Surrogate-model predictions

With ML-r2SCAN+rVV10, we obtain for cubic Sc3InN(100) on cubic VH2(111) a work of separation of 2.15 J/m².
Calculations on a Pb(111)/BeO(11−20) stack with ML-r2SCAN+rVV10 (remark: this method failed a lab check: a work of adhesion's change between two substrates) yield a work of separation of 0.37 J/m².
With ML-r2SCAN+rVV10, we obtain for tetragonal Sn(100) on B2 HoHg(110) a work of separation of 1.76 J/m².
Calculations on orthorhombic Pt2Ge3(100) on cubic Mo3Ge(111) with ML-r2SCAN+rVV10 yield a work of separation of 4.12 J/m².